the orthorhombic Ru2Si (001)/trigonal BaMg2Sb2 (0001) interface was studied in ML-r2SCAN+rVV10 with HSE06 band edges (remark: this method failed a lab check), where its electron barrier equals 0.37 eV.
the monoclinic CuAl (001)/cubic AlSb (110) interface, fit 2 was studied in ML-r2SCAN+rVV10 with HSE06 band edges (remark: this method failed a lab check), where its electron barrier equals 0.97 eV.
Fm-3m ThN(100) on P63/mmc LaSeF(10-10) was studied in ML-r2SCAN+rVV10 with HSE06 band edges (remark: this method failed a lab check), where its electron barrier equals -0.06 eV.
the cubic TmTl (100)/tetragonal Sr2TiO4 (001) interface was studied in ML-r2SCAN+rVV10 with HSE06 band edges (remark: this method failed a lab check; 4f levels left out), where its electron barrier equals -0.09 eV.
the cubic Ag (111)/cubic Bi12SiO20 (100) interface was studied in ML-r2SCAN+rVV10 with HSE06 band edges (remark: this method failed a lab check), where its electron barrier equals 0.90 eV.
Within ML-r2SCAN+rVV10 with HSE06 band edges, the cubic Cu (111)/cubic Na2Se (111) interface (remark: this method failed a lab check) is found to have an electron barrier of 0.78 eV.
the cubic Cs (110)/orthorhombic Bi2SiO5 (100) interface was studied in ML-r2SCAN+rVV10 with HSE06 band edges (remark: this method failed a lab check), where its electron barrier equals 0.58 eV.
Within ML-r2SCAN+rVV10 with HSE06 band edges, Im-3m Nb(110) on Fm-3m PbSe(100) (remark: this method failed a lab check) is found to have an electron barrier of -0.05 eV.
Within ML-r2SCAN+rVV10 with HSE06 band edges, the monoclinic Pd5B2 (100)/HfO2 (210) (Pca2_1) interface (remark: this method failed a lab check) is found to have an electron barrier of 2.44 eV.
Within ML-r2SCAN+rVV10 with HSE06 band edges, the cubic LaNi2 (110)/orthorhombic CaNb2O6 (100) interface, fit 2 (remark: this method failed a lab check) is found to have an electron barrier of 0.58 eV.
C2/m NbSb2(20-1) on Fddd InOF(101) was studied in ML-r2SCAN+rVV10 with HSE06 band edges (remark: this method failed a lab check), where its electron barrier equals -0.15 eV.
Within ML-r2SCAN+rVV10 with HSE06 band edges, the tetragonal Ba2Nb5O9 (001)/cubic CsPbBr3 (100) interface (remark: this method failed a lab check) is found to have an electron barrier of -0.20 eV.
Within ML-r2SCAN+rVV10 with HSE06 band edges, the tetragonal Mo5Si3 (110)/cubic KZnF3 (100) interface, fit 3 (remark: this method failed a lab check) is found to have an electron barrier of 2.43 eV.
Within ML-r2SCAN+rVV10 with HSE06 band edges, the orthorhombic Pd2B (010)/trigonal CaMg2As2 (0001) interface, fit 2 (remark: this method failed a lab check) is found to have an electron barrier of 1.17 eV.
Within ML-r2SCAN+rVV10 with HSE06 band edges, the rhombohedral LiPb (11-20)/monoclinic In2Si2O7 (110) interface (remark: this method failed a lab check) is found to have an electron barrier of 0.41 eV.
Within ML-r2SCAN+rVV10 with HSE06 band edges, the tetragonal Ta2Si (101)/tetragonal SrO2 (001) interface (remark: this method failed a lab check) is found to have an electron barrier of 2.63 eV.
Within ML-r2SCAN+rVV10 with HSE06 band edges, the hexagonal PtSn (10-10)/trigonal SrMg2As2 (0001) interface, fit 2 (remark: this method failed a lab check) is found to have an electron barrier of 1.01 eV.
the tetragonal Ni3P (101)/monoclinic Ba2TiO4 (001) interface, fit 2 was studied in ML-r2SCAN+rVV10 with HSE06 band edges (remark: this method failed a lab check), where its electron barrier equals 2.78 eV.
Within ML-r2SCAN+rVV10 with HSE06 band edges, Pm-3m NbIr3(110) on Pna21 CdP2(100) (remark: this method failed a lab check) is found to have an electron barrier of 0.97 eV.
Within ML-r2SCAN+rVV10 with HSE06 band edges, the cubic Pd (100)/monoclinic TiS3 (001) interface (remark: this method failed a lab check) is found to have an electron barrier of 0.27 eV.
the tetragonal Ti5Si4 (001)/tetragonal CaCrO4 (100) interface was studied in ML-r2SCAN+rVV10 with HSE06 band edges (remark: this method failed a lab check), where its electron barrier equals 0.22 eV.
Within ML-r2SCAN+rVV10 with HSE06 band edges, P63/mmc Zr(0001) on 6H SiC(0001)B (remark: this method failed a lab check) is found to have an electron barrier of 0.65 eV.
Within ML-r2SCAN+rVV10 with HSE06 band edges, Fm-3m NdSe(100) on P63mc AlN(10-10) (remark: this method failed a lab check; 4f levels left out) is found to have an electron barrier of 2.15 eV.
Within ML-r2SCAN+rVV10 with HSE06 band edges, the cubic YSb (100)/tetragonal Bi2O2Te (112) interface (remark: this method failed a lab check) is found to have an electron barrier of -0.45 eV.
Within ML-r2SCAN+rVV10 with HSE06 band edges, the cubic NiSi2 (111)/rhombohedral KNdS2 (10-14) interface (remark: this method failed a lab check; 4f levels left out) is found to have an electron barrier of 0.87 eV.
the orthorhombic Nb2B3 (010)/TiO2 (100) (P4_2/mnm) interface was studied in ML-r2SCAN+rVV10 with HSE06 band edges (remark: this method failed a lab check), where its electron barrier equals 0.48 eV.
the orthorhombic Ni2Si (101)/hexagonal BeO (11-20) interface was studied in ML-r2SCAN+rVV10 with HSE06 band edges (remark: this method failed a lab check), where its electron barrier equals 5.07 eV.
P63/mmc ZrNi3(10-10) on Pnma GeSe(100) was studied in ML-r2SCAN+rVV10 with HSE06 band edges (remark: this method failed a lab check), where its electron barrier equals 0.46 eV.
Pnma SrRuO3(010) on P-1 HfZrO4(110) [baddeleyite (110)], fit 4 was studied in ML-r2SCAN+rVV10 with HSE06 band edges (remark: this method failed a lab check), where its electron barrier equals 2.54 eV.
P-3m1 TiTe2(0001) on I-42m Cu2HgSiTe4(001) was studied in ML-r2SCAN+rVV10 with HSE06 band edges (remark: this method failed a lab check), where its electron barrier equals 0.56 eV.
Within ML-r2SCAN+rVV10 with HSE06 band edges, Pbcn Mo2C(101) on I4/mcm TlInTe2(110) (remark: this method failed a lab check) is found to have an electron barrier of -0.01 eV.
Within ML-r2SCAN+rVV10 with HSE06 band edges, P63/mmc Cd(10-11) on R3m InSe(0001) (remark: this method failed a lab check) is found to have an electron barrier of -0.34 eV.